Calculated results with some random noise added

According to approximate HSE06, the H_i defect next to Si occupying one Hf site in ferroelectric orthorhombic HfO2 has an energy of the +1/-1 transition above the valence band top of 4.15 eV.